This document contains no calculations or measurements, only machine-learned estimates of what each named method would give. Some random noise has been added.

ML-DFT-r2SCAN predicts the interfacial work of separation for the Fe(110)/Al-terminated LiAlO2(101) interface with S at 0.29 monolayer coverage (remark: not checked against measurements) to be 0.4 J/m².
Using ML-DFT-r2SCAN, we find that the relaxed separation energy per unit area for a film of Mg(0001) on W-terminated W2B(001) with H at an areal density of 5.4 nm^-2 at the interface (remark: not checked against measurements) is about 2.2 J/m².
The short answer is that the ML-r2SCAN+rVV10 relaxed work of adhesion for an interface holding B at a coverage of 2/3 ML between Al(111) and Zr-terminated ZrB2(0001) (remark: this method has passed no lab check, and failed one on pairs that react) is 4.18 J/m².
Within the ML-DFT-r2SCAN approximation, the work of separation after relaxation for the Na(110)-on-baddeleyite-structured ZrO2(111) interface carrying 0.62 ML of Mg (remark: not checked against measurements) takes the value 0.4 J/m².
Applied to Pt(001)/La2SiO5(100) with B at 0.31 monolayer coverage between film and substrate (remark: this method failed a lab check: a work of adhesion's change between two substrates), ML-r2SCAN+rVV10 gives the work of separation (relaxed, with the impurity staying on whichever surface gives the lower energy) as about 1.4 J/m².
With ML-DFT-r2SCAN, the work of separation after relaxation for the Cu(111)/MoO2(010) interface with an amount of C equivalent to 0.58 ML (remark: not checked against measurements) is 0.1 J/m².
Applied to the Ti(0001)/HfC(001) interface after the addition of P at a coverage of 0.87 ML (remark: not checked against measurements), ML-DFT-r2SCAN gives the relaxed interfacial work of separation as 1.5 J/m².
Within ML-DFT-r2SCAN, the impurity-modified work of separation for an interface holding B at an areal density of 4.0 nm^-2 between Au(111) and YOF(0001) (remark: not checked against measurements) comes to 0.5 J/m².
We consider Ta(110) on ZrN(001) with Cr at 0.50 monolayer coverage between them (remark: not checked against measurements), for which the ML-DFT-r2SCAN work of separation (relaxed separated slabs minus the joined interface, per unit area, with the impurity on its preferred side) is 3.5 J/m².
Method: ML-r2SCAN+rVV10; property: interfacial work of separation; structure: Al(111) on LaB6(111) with 9.0e14 atoms/cm² of F trapped beneath the film (remark: this method has passed no lab check, and failed one on pairs that react); value: 0.76 J/m².
Result for the Pt(001)-on-Li-terminated LiAlO2(101) interface carrying 5.6e14 P atoms per square centimetre (remark: not checked against measurements), ML-DFT-r2SCAN level, relaxed adhesion energy (work per area to split the interface, minimized over which surface keeps the impurity): 0.66 J/m².
With ML-r2SCAN+rVV10, the separation energy per unit area (after relaxation, impurity kept on the side that minimizes the energy) for the W(110)/tungsten carbide-structured TaN(10-10) junction incorporating 9.5 atoms/nm² of C (remark: this method has passed no lab check, and failed one on pairs that react) is 1.56 J/m².
Checked the ML-DFT-r2SCAN relaxed interfacial work of separation for the Zr(0001)/La2O3(0001) interface with 7.5e14 C atoms per square centimetre (remark: not checked against measurements) and got 1.5 J/m².
If ML-r2SCAN+rVV10 is used for an overlayer of In(101) on ZrC(001) with 1/2 ML of N at the buried interface (remark: this method has passed no lab check, and failed one on pairs that react), the resulting relaxed work of separation (cost per unit area of detaching the film, with the impurity on the more favourable face) is 1.1 J/m².
Estimated relaxed separation work for the Sn(100)/PtSi(111) junction incorporating 5.3e14 atoms/cm² of F (remark: not checked against measurements) (ML-DFT-r2SCAN): about 0.5 J/m².
